Compound	Functional	Remark	Formation energy [eV/atom]
amorphous La53Nb47 oxide	ML-r²SCAN+rVV10	a learned potential made the glass	-3.39
C:H glass (43 at.% C and 57 at.% H, 2.347 g/cc)	ML-r²SCAN+rVV10	a learned potential made the glass	0.12
Te–Bi–Nb–O glass (19 at.% Te, 7.3 at.% Bi, 7 at.% Nb and 66.6 at.% O)	ML-r²SCAN+rVV10	a learned potential made the glass	-1.59
amorphous Si46La37Al17 oxynitride with 11% N	ML-r²SCAN+rVV10	a learned potential made the glass	-3.13
glassy MoNiTiCo (atomic ratio Mo:Ni:Ti:Co = 50:26:12:12)	ML-r2SCAN	a learned potential made the glass	0.13
amorphous W42Ir52Au6	ML-r2SCAN	a learned potential made the glass	0.07
amorphous Zn75Ge14W7In4 oxide	ML-r²SCAN+rVV10	a learned potential made the glass	-1.70
InSeS glass (atomic ratio In:Se:S = 63:27:10)	ML-r²SCAN+rVV10	a learned potential made the glass	-0.34
HfGeSe glass (atomic ratio Hf:Ge:Se = 24:27:49)	ML-r²SCAN+rVV10	a learned potential made the glass	-0.77
Zr–O–N glass (34.7 at.% Zr, 56.8 at.% O and 8.5 at.% N)	ML-r²SCAN+rVV10	a learned potential made the glass	-3.37
amorphous Sb33Ge4Se63	ML-r²SCAN+rVV10	a learned potential made the glass	-0.18
amorphous Cr70O18H12 at 2.171 g/cm³	ML-r²SCAN+rVV10	a learned potential made the glass	-0.16